# Output of a DFT surrogate for materials that may not exist

At the ML-r2SCAN level, cubic AgGaZn [F-43m, #216] shows a formation energy of 0.08 eV per atom.